Approximate values: calculated results with some random noise added.

The table lists the approximate r2SCAN meta-GGA upper bound on the migration barrier (in all three dimensions) for Ga-vacancy-assisted migration of Ga-site Ti in wurtzite gallium nitride (#186, q = -2) as 2.88 eV.
When Zn-vacancy-assisted migration of Zn-site Ti in wurtzite zinc oxide (#186, q = 0) is treated with approximate r2SCAN meta-GGA, the upper bound on the migration barrier (in all three dimensions) is 1.7 eV.
In the approximate r2SCAN meta-GGA description of Ga(i) diffusion in rhombohedral yttrium oxyfluoride (#166, q = +3) (remark: In r2SCAN a form with the displaced host atom further from the guest, or the host further rearranged, lies up to 0.4 eV below the lowest compact form; In r2SCAN the search met a form with two or more host atoms on other elements' sites, 2.1 eV under the path's top), the upper bound on the migration barrier (in all three dimensions) is about 3.32 eV.
Note on Hf-vacancy-assisted migration of Hf-site Al in monoclinic hafnium oxide (#14, q = -5) (remark: The guest and the vacancy have formal charges of one sign, so they may repel, and be kept together only by the definition): upper bound on the migration barrier (in all three dimensions) with approximate r2SCAN meta-GGA is about 2.85 eV.
In the approximate r2SCAN meta-GGA description of Si migration by the vacancy mechanism in YOF (R-3m, rhombohedral, on Y's site, paired with a vacancy of Y, charge -2), the upper bound on the migration barrier (in all three dimensions) is about 5.6 eV.
When Ge(i) diffusion in ordered ferroelectric HZO (#7, q = 0) is treated with approximate r2SCAN meta-GGA, the upper bound on the migration barrier (in all three dimensions) is 1.85 eV.
Entry for K(i) diffusion in monoclinic hafnium oxide (#14, q = +1): approximate r2SCAN meta-GGA upper bound on the migration barrier (in all three dimensions) = about 2.84 eV.
For the upper bound on the migration barrier (in all three dimensions) of Ta migration by the interstitial mechanism in HfZrO4 (Pc, ordered ferroelectric, charge +5) (remark: The r2SCAN search in the smaller supercell gave a path whose top lies 0.3 eV above this path's highest saddle in that same cell; r2SCAN's barrier changed by -0.65 eV from the smaller supercell to the larger, so it may not be converged in the cell's size), approximate r2SCAN meta-GGA yields 2.9 eV.
The table lists the approximate r2SCAN meta-GGA upper bound on the migration barrier (in all three dimensions) for Fe(i) diffusion in ordered crystalline IGZO (#10, q = +2, unpaired electrons: 4) as 3.0 eV.
With the approximate r2SCAN meta-GGA functional, the upper bound on the migration barrier (within the (0 1 0) plane) for Au migration by the interstitial mechanism in HfO2 (Pca21, polar orthorhombic, charge -1) (remark: In r2SCAN a form with the displaced host atom further from the guest, or the host further rearranged, lies up to 0.1 eV below the lowest compact form) works out to about 1.95 eV.
For reference, the approximate r2SCAN meta-GGA upper bound on the migration barrier (in all three dimensions) for As(i) diffusion in rutile tin dioxide (#136, q = +5) is about 1.82 eV.
The predicted upper bound on the migration barrier (in all three dimensions) for Ta(i) diffusion in orthorhombic yttrium fluoride (#62, q = +5) (remark: The lowest form's or the saddle's largest moves, in the smaller cell and then in HSE06, add up to over 0.8 Å, so HSE06's value is less sure), using approximate r2SCAN meta-GGA, is 1.90 eV.
With the approximate r2SCAN meta-GGA functional, the upper bound on the migration barrier (in all three dimensions) for Cu(i) diffusion in α-quartz germanium dioxide (#152, q = +1) works out to 0.94 eV.
Q: What is the approximate r2SCAN meta-GGA upper bound on the migration barrier (in all three dimensions) for In migration by the vacancy mechanism in BeO (P63mc, wurtzite, on Be's site, paired with a vacancy of Be, charge -1)? A: 2.5 eV.
With the approximate r2SCAN meta-GGA functional, the upper bound on the migration barrier (within the (1 0 0) plane) for P(i) diffusion in orthorhombic disilicon dinitride oxide (#36, q = +1) works out to about 3.02 eV.
The upper bound on the migration barrier (in all three dimensions) obtained with approximate r2SCAN meta-GGA for O-vacancy-assisted migration of O-site C in polar orthorhombic hafnium oxide (#29, q = 0) is 2.17 eV.
